Machine-learning estimates, not calculations

We ran estimated r2SCAN+rVV10 on a rhombohedral SrSn2As2 (0001)/anti-ThCr2Si2-type La2BiO2 (101) stack and found that its work of interfacial separation is 0.63 J/m2.

When an orthorhombic Rb2PtS2 (011)/monoclinic BiSe2 (10-1) stack is calculated with estimated r2SCAN+rVV10, the work of interfacial separation is 0.58 J/m2.

When a CsCl-type NdHg (110)/bcc Na (110) stack is calculated with estimated r2SCAN+rVV10, the work of interfacial separation is 0.89 J/m2.

We ran estimated r2SCAN+rVV10 on a cubic CoSi2 (111)/monoclinic Sc2Si2O7 (010) stack (remark: this method failed a lab check: work of separation) and found that its work of interfacial separation is 1 J/m2.

When an orthorhombic Fe3Al2Si4 (001)/fcc Cu (110) stack is calculated with estimated r2SCAN+rVV10, the work of interfacial separation is 3.17 J/m2.

We ran estimated r2SCAN+rVV10 on an orthorhombic ZrPtGe (100)/sulvanite-type Cu3VSe4 (100) stack (remark: this method failed a lab check: work of separation) and found that its work of interfacial separation is 2.56 J/m2.

When a C49 ZrSi2 (010)/B2 TiRe (100) stack is calculated with estimated r2SCAN+rVV10, the work of interfacial separation is 6.07 J/m2.

We ran estimated r2SCAN+rVV10 on an orthorhombic CaSO4 (010)/trigonal SiO2 (01-11) stack and found that its work of interfacial separation is 0.77 J/m2.

When a cubic InSb (110)/tetragonal NiF2 (110) stack is calculated with estimated r2SCAN+rVV10, the work of interfacial separation is 0.67 J/m2.

We ran estimated r2SCAN+rVV10 on a C15 ScNi2 (100)/cubic Ir (110) stack and found that its work of interfacial separation is 5.13 J/m2.

When a tetragonal W5Si3 (101)/tetragonal YB4 (110) stack is calculated with estimated r2SCAN+rVV10, the work of interfacial separation is 3.82 J/m2.

When P63/mmc Hf(0001) on Fm-3m Ac(100) is calculated with estimated r2SCAN+rVV10, the work of interfacial separation is 2.26 J/m2.

We ran estimated r2SCAN+rVV10 on a cubic Nb3Pt (100)/orthorhombic Ag2BaSnSe4 (001) stack (remark: this method failed a lab check: work of separation) and found that its work of interfacial separation is 2.58 J/m2.

When a cubic Sr3SnO (100)/trigonal Sb2Te (0001) stack is calculated with estimated r2SCAN+rVV10, the work of interfacial separation is 1.21 J/m2.

We ran estimated r2SCAN+rVV10 on a cubic LaRh2 (111)/cubic TiIr3 (111) stack and found that its work of interfacial separation is 3.76 J/m2.

We ran estimated r2SCAN+rVV10 on a cubic V3Ge (100)/tetragonal Ni2B (101) stack and found that its work of interfacial separation is 4.26 J/m2.

We ran estimated r2SCAN+rVV10 on a body-centered tetragonal In (110)/trigonal SnSe2 (0001) stack (remark: this method failed a lab check: work of separation) and found that its work of interfacial separation is 1.18 J/m2.

When an orthorhombic HfSi2 (010)/tetragonal HfH2 (112) stack is calculated with estimated r2SCAN+rVV10, the work of interfacial separation is 2.65 J/m2.

We ran estimated r2SCAN+rVV10 on a trigonal La2O2S (01-11)/trigonal AgScSe2 (10-14) stack and found that its work of interfacial separation is 1 J/m2.

We ran estimated r2SCAN+rVV10 on a SnSe (100) [Pnma]/orthorhombic Sc2S3 (001) stack and found that its work of interfacial separation is 0.49 J/m2.

We ran estimated r2SCAN+rVV10 on Pna21 CdP2(010) on Cmc21 Si2N2O(110) and found that its work of interfacial separation is 1.05 J/m2.

When W(110) on Al2SiO5(101) (andalusite structure) is calculated with estimated r2SCAN+rVV10 (remark: this method failed a lab check: a work of adhesion's change between two substrates), the work of separation (WoS) is 1.42 J/m2.

We ran estimated r2SCAN+rVV10 on Pnnm Pd2B(101) on P6/mmm ThNi2(10-11) and found that its work of interfacial separation is 3.3 J/m2.

We ran estimated r2SCAN+rVV10 on a tetragonal Ta2Si (112)/CsCl-type LiTl (110) stack and found that its work of interfacial separation is 2.16 J/m2.

When Fd-3m PrPt2(111) on Pm-3m CuAu3(100) is calculated with estimated r2SCAN+rVV10, the work of interfacial separation is 3.21 J/m2.

When Im-3m Nb(110) on Fm-3m ThP(100) is calculated with estimated r2SCAN+rVV10, the work of interfacial separation is 2.63 J/m2.

When the Mg (0001)/B-terminated rhenium diboride-type ReB2 (0001) interface is calculated with estimated r2SCAN+rVV10 (remark: this method has passed no lab check, and failed one on pairs that react), the work of separation (WoS) is 1.97 J/m2.

When P4/mmm NbIr(110) on Fm-3m Yb(111) is calculated with estimated r2SCAN+rVV10, the work of interfacial separation is 2.84 J/m2.

We ran estimated r2SCAN+rVV10 on a hexagonal TaB2 (10-11)/orthorhombic ZrTe5 (010) stack and found that its work of interfacial separation is 0.55 J/m2.

We ran estimated r2SCAN+rVV10 on a hexagonal C (0001)/hexagonal NiAs (10-10) stack and found that its work of interfacial separation is 0.34 J/m2.

When a cubic TiRu (110)/cubic Rb2TeCl6 (110) stack is calculated with estimated r2SCAN+rVV10 (remark: this method failed a lab check: work of separation), the work of interfacial separation is 2.11 J/m2.

When a cubic Cu3Au (100)/cubic YIr2 (111) stack is calculated with estimated r2SCAN+rVV10, the work of interfacial separation is 3.28 J/m2.